| formula | theory | remark | work of adhesion (W$_{ad}$) [J m-2] |
|---|---|---|---|
| bilayer LuTe$_3$ | ML-r2SCAN+rVV10 | this method failed a lab check | 0.39 |
| bilayer AuBr | ML-r2SCAN+rVV10 | this method failed a lab check | 0.25 |
| bilayer Ta$_3$Cl$_8$ | ML-r2SCAN+rVV10 | this method failed a lab check | 0.23 |
| bilayer GaSnTe | ML-r2SCAN+rVV10 | this method failed a lab check | 0.24 |
| bilayer NaTi2O4(OH) | ML-r2SCAN+rVV10 | this method failed a lab check | 0.50 |
| bilayer AgC2N2H2S2Br | ML-r2SCAN+rVV10 | this method failed a lab check | 0.29 |
| bilayer RhNiCl$_4$ | ML-r2SCAN+rVV10 | this method failed a lab check | 0.23 |
| bilayer ZrTeS | ML-r2SCAN+rVV10 | this method failed a lab check | 0.28 |
| bilayer Li$_2$WS$_4$ | ML-r2SCAN+rVV10 | this method failed a lab check | 0.18 |
| bilayer TaIrTe4 | ML-r2SCAN+rVV10 | this method failed a lab check | 0.35 |
| bilayer PbO | ML-r2SCAN+rVV10 | this method failed a lab check | 0.35 |
| bilayer NbPt2Se3 | ML-r2SCAN+rVV10 | this method failed a lab check | 0.40 |